# A fitted model's guesses for real and hypothetical materials (not simulated directly)

Calculations on amorphous Ir61Si24Al15 with ML-r²SCAN (remark: a learned potential made the glass; the modulus is about 15% above a fully relaxed glass's) yield an E of 168 GPa. With ML-r2SCAN+rVV10, we obtain for hexagonal Ba2Mn2Sb2O (No. 194) (300 K) a κL (isotopically pure) of 4.6 W m-1 K-1. Calculations on orthorhombic SrMoIrAuS5 (No. 25) with ML-HSE yield an estimated band gap Eg of 1.18 eV. Calculations on the neutral N vacancy (V_{N}) in cubic ScZr3N4 (No. 221) (N-rich limit) with ML-r²SCAN yield a formation energy E_f of 3.79 eV.